A fitted model's guesses for materials that may not exist

| compound | space group | method | result |
|---|---|---|---|
| Cu3PSe2S2 | Pmn2_1 | ML-DFT (r2SCAN) | vibrational contribution to the free energy at 200 K 12.7 meV/atom |
| CaPdClSn2 | P4/nmm | ML-DFT (r2SCAN) | lowest plasmon energy 12.5 eV |
| Y5NbC6 | C2/m | ML-DFT (r2SCAN) | vt 4.16 km s⁻¹ |
| TiCoB4 | Cmmm | ML-DFT (r2SCAN) | bare Drude plasma energy 3.34 eV |